According to ML-r²SCAN+rVV10 and r²SCAN, Mo2SeO3 (space group P-6m2) has a maximum thickness-shear-mode (TSM) coupling coefficient k² of 0.3 %.
According to ML-r²SCAN+U and PBEsol+U, Sr3HfMo2O9 (space group C2) has a maximum thickness-shear-mode (TSM) coupling coefficient k² of 0.5 %.
At the ML-r2SCAN level, SiAsN₃ (space group P2₁) shows a maximum thickness-shear-mode (TSM) coupling coefficient k² of 2.6 %.
At the ML-r²SCAN+rVV10 and r²SCAN level, Sr₂MgNAs (space group P2₁2₁2₁) shows a maximum thickness-shear-mode (TSM) coupling coefficient k² of 2.3 %.